Within ML-HSE06 + SOC, the GaAsSb (12.5% Sb)/InGaP (31.25% In) heterojunction, pseudomorphic on GaSb(001) (remark: this method failed a lab check) is found to have a conduction band offset of In$_{0.3125}$Ga$_{0.6875}$P with respect to GaAs$_{0.875}$Sb$_{0.125}$ of 0.33 eV.

The (010) facet of Nd$_{6}$AlZn$_{2}$RhO$_{14}$ [Pc] was studied in ML-r²SCAN (remark: 4f levels left out), where its ionization potential equals 4.83 eV.